ML-hybrid DFT (HSE06) gives a-SiLaOxNy (Si:La = 69:31, O:N = 82:18) (remark: a learned potential made the glass) a predicted gap with tail states of 4.7 eV.